Machine-learning estimates.

With ML-r2SCAN, we obtain for La2Ir15In11 in Cm, no. 8 a shear modulus of 64 GPa.
Calculations on Sr2Ir2Ge in C2/c, no. 15 with ML-r2SCAN yield a predicted band gap of 0.00 eV.
Calculations on a Nd-for-Ba substitution in Ba2GaGeN in P2_1/m, no. 11 with ML-r2SCAN+rVV10 with HSE06 band edges (remark: further charges may be stable; 4f levels left out) yield a transition level above valence band (+1/0) of 0.33 eV.
Calculations on the As(0001)–1L SnO interface with ML-r2SCAN+rVV10 yield a unrelaxed work of separation of 0.22 J/m².